Learned estimates of DFT results for real and hypothetical materials.

With ML-GGA-PBEsol, we obtain for trigonal Sb3SeS3 in P-3m1 a resistivity at 300 K of 101 μΩ cm.
Calculations on tetragonal MgTaVO6 in P42nm with ML-r²SCAN yield a mean lattice thermal conductivity with one isotope of each element at 300 K by the Boltzmann equation in r2SCAN of 3.7 W/(m K).
Calculations on nitrogen substituting for sulfur (N_{S}) in triclinic Cu6As4S9 in P1 with ML-r2SCAN with HSE06 band edges (remark: further charges may be stable) yield a transition level above valence band (0/-1) of 0.00 eV.
With ML-r²SCAN, we obtain for tetragonal Ni5Fe2Pt in I41/a a bulk modulus of 212 GPa.
With ML-r2SCAN with HSE06 band edges, we obtain for interstitial Al in BaCu6Ge2S8 in Pbcm (in the growth that favours it most) (remark: further charges may be stable) a formation energy with Fermi level in mid gap of 3.41 eV.
With ML-r2SCAN+rVV10, we obtain for the Zn(10-10)/1L GeS junction a unrelaxed work of separation of 0.52 J/m².
With ML-r²SCAN, we obtain for orthorhombic Ra4PtZr2O10(001) surface in Cmce (from the bulk band edges) an ionization potential of 5.13 eV.
With ML-r2SCAN+rVV10, we obtain for triclinic CsAlAs2SeS4 in P1 a shear modulus of 8.8 GPa.
Calculations on the Fm-3m CaO(100)/P63/mmc InSe(0001) heterointerface, lattice match 2 with ML-r2SCAN+rVV10 with HSE06 band edges yield a valence offset (film less substrate) of 0.25 eV.
With ML-HSE, we obtain for hafnium substituting for gallium (Hf_{Ga}) in tetragonal AgCd2GaSe4 in I-42m (remark: further charges may be stable) a transition level above valence band (0/-1) of 1.84 eV.
With ML-r2SCAN+rVV10, we obtain for Ba2PtAgC in P4/mmm a predicted band gap of 0.00 eV.
With ML-r²SCAN, we obtain for Tb on BAs(001) an interface energy of -1.90 J/m².
Calculations on the P4/mmm TaRu(111)/Fm-3m CrN(100) interface with ML-r2SCAN+rVV10 with HSE06 band edges (remark: this method failed a lab check) yield an electron barrier of 0.39 eV.
With ML-r²SCAN, we obtain for GeTa2O7 in P21/c (at 300 K) an isotopically pure lattice thermal conductivity of 5.7 W/(m K).
With ML-r2SCAN+rVV10, we obtain for the Nb(110)/VSi2(11−21) (C40 structure) interface (remark: this method failed a lab check) a work of separation of 4.25 J/m².
With an ML model of a dielectric-dependent hybrid + SOC, we obtain for Ba0.5Pb0.5Sn0.75Ti0.25O3/Y0.5Bi0.5ScO3 on SrHf0.5Sn0.5O3(001) (remark: this method failed a lab check) an electron barrier from the first layer into the second of 0.76 eV.
Calculations on a neutral bismuth-site vacancy (V_{Bi}) in cubic Li2IrBi in F-43m (at the Bi-rich extreme) with ML-r²SCAN yield a formation energy of 1.98 eV.
Calculations on the AgMg(110)/TaN(110) (rock salt structure) interface with ML-r2SCAN+rVV10 (remark: this method failed a lab check) yield a work of separation of 2.57 J/m².
With ML-GGA-PBEsol, we obtain for orthorhombic LaPd2(130) surface in Cmcm a work function of 3.25 eV.
With ML-HSE06 + SOC, we obtain for AlP/In0.3125Al0.4375Ga0.25N on Cd0.24Zn0.76O(10−10) (remark: this method failed a lab check) an electron barrier from the first layer into the second of -0.10 eV.
With ML-HSE, we obtain for tetragonal Cd2SnSiAs4 in I-4 a predicted band gap of 0.89 eV.
With ML-r2SCAN with HSE06 band edges, we obtain for the V3B2/N-terminated diamond(100) interface (remark: this method failed a lab check) an electron barrier of 3.37 eV.
With ML-r²SCAN, we obtain for amorphous Ti-La-Zr alloy (23 at.% La and 12 at.% Zr, balance Ti) (remark: a learned potential made the glass) a density of 5.46 g/cm³.
With ML-HSE06 + SOC, we obtain for the interface of ZnxMg1−xS (x = 0.0625) with InxGa1−xAs (x = 0.375) on a (001) GaAs substrate (remark: this method failed a lab check) a hole barrier from the first layer into the second of -2.46 eV.
With ML-r2SCAN+rVV10 with HSE06 band edges, we obtain for P63/mmc BN(0001) on Fm-3m LiH(100) a valence offset (film less substrate) of -1.73 eV.
With ML-r2SCAN+rVV10, we obtain for the Ag(111)/B2O3(01−11) (trigonal boria structure) interface (remark: this method failed a lab check) a work of separation of 0.32 J/m².
With ML-HSE, we obtain for orthorhombic TlSF in C2221 an electronic permittivity of 4.95.
Calculations on the Cmcm Fe3Al2Si4(001)/P-421m BaTe3(100) interface with ML-r2SCAN+rVV10 with HSE06 band edges (remark: this method failed a lab check) yield an electron barrier of 0.91 eV.
With ML-r²SCAN, we obtain for the ScRh3/β-Ga2O3(001) interface an interface energy of -0.35 J/m².
Calculations on tetragonal La2ZrPd9 in P4/mmm with ML-GGA-PBEsol yield a resistivity at 300 K of 10.6 μΩ cm.
Calculations on Hf3Sn3Ge2C2O4 in R3m with ML-r²SCAN yield a shear modulus of 56 GPa.
Calculations on the P63/mmc V2AlC(0001)/P-3m1 SrZn2P2(0001) interface with ML-r2SCAN+rVV10 with HSE06 band edges (remark: this method failed a lab check) yield an electron barrier of 0.40 eV.